CrFe on amorphous HfSiO4 by ML-r2SCAN (remark: a learned potential made the glass; this method failed a lab check) → metal gate effective work function 4.29 eV
Ta₃Y/a-Al₂O₃ by ML-r2SCAN (remark: a learned potential made the glass; this method failed a lab check) → metal gate effective work function 3.45 eV
CaCd/a-ZrO₂, with 7 O/nm² at the interface by ML-r2SCAN (remark: a learned potential made the glass; this method failed a lab check) → metal gate effective work function 3.73 eV
CdSi on amorphous SiO2 by ML-r2SCAN (remark: a learned potential made the glass; this method failed a lab check) → metal gate effective work function 3.88 eV
crystalline Zr₃MoN₄/a-Al₂O₃, with 7 O/nm² at the interface by ML-r2SCAN (remark: a learned potential made the glass; this method failed a lab check) → metal gate effective work function 5.13 eV
Nb₃Ti/a-Al₂O₃, with 4.5 O/nm² at the interface by ML-r2SCAN (remark: a learned potential made the glass; this method failed a lab check) → metal gate effective work function 3.98 eV
LuTa on amorphous ZrO2 by ML-r2SCAN (remark: a learned potential made the glass; this method failed a lab check) → metal gate effective work function 3.58 eV
Ir3In on amorphous SiO2 by ML-r2SCAN (remark: a learned potential made the glass; this method failed a lab check) → metal gate effective work function 4.30 eV